Estimates from a network trained on simulations for real and hypothetical materials:

Be incorporated on the Al sublattice (Be_Al) in Al2Se3 (Cc, #9) was studied in an ML model of the study of a defect (r2SCAN, against HSE06's band edges) (remark: further charges may be stable), where its ΔEf of the defect at midgap under optimal growth conditions for its formation equals -0.1 eV.
Sn on In's site in ZnInAlO4 (Cmcm) (in the growth that favours it most) was studied in ML-r2SCAN with HSE06 band edges (remark: further charges may be stable), where its formation energy (EF = Eg/2) equals -0.9 eV.
Within ML-r2SCAN+rVV10 with HSE06 band edges, a Cs vacancy (V_Cs) in Cl9Cs5Mo2S4 (Immm, #71) (at the allowed chemical potentials that minimize its formation energy) (remark: further charges may be stable) is found to have a formation energy (EF = Eg/2) of 0.6 eV.
Ir vacancy in Cs2RbIrO4 (I-4m2) (in the growth that favours it most) was studied in ML-r2SCAN with HSE06 band edges (remark: further charges may be stable), where its formation energy (EF = Eg/2) equals 2.8 eV.
The Se interstitial (Se_i) in As3GeNa5 (P2_1/c, #14) was studied in an ML model of the study of a defect (r2SCAN, against HSE06's band edges) (remark: further charges may be stable), where its ΔEf of the defect at midgap under optimal growth conditions for its formation equals 1.8 eV.
Within ML-r2SCAN+rVV10 with HSE06 band edges, the H interstitial (H_i) in SeTe (P1, #1) (at the allowed chemical potentials that minimize its formation energy) (remark: further charges may be stable) is found to have a formation energy (EF = Eg/2) of 1.5 eV.
Within ML-r2SCAN with HSE06 band edges, a Te vacancy (V_Te) in LaO2ScTe (P2_1/m, #11) (at the allowed chemical potentials that minimize its formation energy) (remark: further charges may be stable) is found to have a formation energy (EF = Eg/2) of 1.2 eV.
C incorporated on the P sublattice (C_P) in LaO9P3 (C222_1, #20) (at the allowed chemical potentials that minimize its formation energy) was studied in ML-r2SCAN with HSE06 band edges (remark: further charges may be stable), where its formation energy (EF = Eg/2) equals 1.5 eV.
Within ML-r2SCAN+rVV10 with HSE06 band edges, a Sr vacancy (V_Sr) in PdS2Sr (Cmcm, #63) (at the allowed chemical potentials that minimize its formation energy) (remark: further charges may be stable) is found to have a formation energy (EF = Eg/2) of 1.8 eV.
N incorporated on the As sublattice (N_As) in As14Ba3 (P2_1/c, #14) (at the allowed chemical potentials that minimize its formation energy) was studied in ML-r2SCAN+rVV10 with HSE06 band edges (remark: further charges may be stable), where its formation energy (EF = Eg/2) equals 1.8 eV.
Within ML-r2SCAN with HSE06 band edges, I incorporated on the Se sublattice (I_Se) in B2BaSe6 (Cmce, #64) (at the allowed chemical potentials that minimize its formation energy) (remark: further charges may be stable) is found to have a formation energy (EF = Eg/2) of 2.0 eV.
Within ML-r2SCAN with HSE06 band edges, O on F's site in KMgF3 (Pm-3m) (in the growth that favours it most) (remark: further charges may be stable) is found to have a formation energy (EF = Eg/2) of 1.6 eV.
Within ML-r2SCAN with HSE06 band edges, a Ga vacancy (V_Ga) in GaP3Si (Pnma, #62) (at the allowed chemical potentials that minimize its formation energy) (remark: further charges may be stable) is found to have a formation energy (EF = Eg/2) of 1.5 eV.
Zn on the Te site (Zn_Te) in MgTe4Zn3 (I-42m, #121) (at the allowed chemical potentials that minimize its formation energy) was studied in ML-r2SCAN+rVV10 with HSE06 band edges (remark: further charges may be stable), where its formation energy (EF = Eg/2) equals 2.9 eV.
Within ML-r2SCAN with HSE06 band edges, Nb incorporated on the Zr sublattice (Nb_Zr) in CaO6Y2Zr (R3, #146) (at the allowed chemical potentials that minimize its formation energy) (remark: further charges may be stable) is found to have a formation energy (EF = Eg/2) of -0.1 eV.
Within ML-r2SCAN with HSE06 band edges, Se incorporated on the As sublattice (Se_As) in nowackiite (As4Cu6S12Zn3) (at the allowed chemical potentials that minimize its formation energy) (remark: further charges may be stable) is found to have a formation energy (EF = Eg/2) of 1.6 eV.